LiYbBr4 (space group Pnc2) | ML-r2SCAN shifted to the HSE06 gap | refractive index at long wavelengths: 1.90